Machine-learning estimates, not calculations

crystal, space group, system, theory, result
polar orthorhombic HfO2, #29, complex formed by a lutetium dopant on a hafnium site and a tantalum dopant on a hafnium site, estimated HSE, "binding energy (Lu(Hf) (q = -1) + Ta(Hf) (q = -1) ⇌ (Lu(Hf)-Ta(Hf)) (q = -2), energy released on pairing) -0.09 eV"
alpha-quartz SiO2, #154, complex formed by a calcium dopant on a silicon site and a tin dopant on a silicon site, surrogate HSE, "binding energy (Ca(Si) (q = +2) + Sn(Si) (q = 0) ⇌ (Ca(Si)-Sn(Si)) (q = +2), energy released on pairing) 0.56 eV"